Estimates for ideal, clean interfaces

At the ML-r2SCAN+rVV10 level, Cmcm HfTe5(010) on I4/mcm TlSe(100) (remark: this method failed a lab check: work of separation) shows a work of separation of 0.21 J/m².